Learned estimates of DFT results for materials that may not exist.

With ML-DFT-r2SCAN, we obtain for Ba5La8Zn4O21 (No. 87) a SOC-corrected cohesive energy of 5.87 eV/atom.

Calculations on YSn2 (Cmcm) with ML-DFT-r2SCAN yield a SOC-corrected cohesive energy of 4.04 eV/atom.

With ML-DFT-r2SCAN, we obtain for Mg2Co2Sn (No. 127) a SOC-corrected cohesive energy of 3.14 eV/atom.

With ML-r²SCAN+rVV10, we obtain for RbCaCdCl5 (No. 15) a SOC-corrected cohesive energy of 3.46 eV/atom.

Calculations on Sr3Ca2Au2 (C2/c) with ML-DFT-r2SCAN yield a SOC-corrected cohesive energy of 2.90 eV/atom.

Calculations on ordered TaSb0.5As0.5 (No. 194) with ML-DFT-r2SCAN yield a SOC-corrected cohesive energy of 5.42 eV/atom.

Calculations on Cu10Sn2Sb4Te13 (No. 121) with ML-DFT-r2SCAN yield a SOC-corrected cohesive energy of 2.91 eV/atom.

With ML-DFT-r2SCAN, we obtain for SrYZn2 (No. 123) a SOC-corrected cohesive energy of 2.50 eV/atom.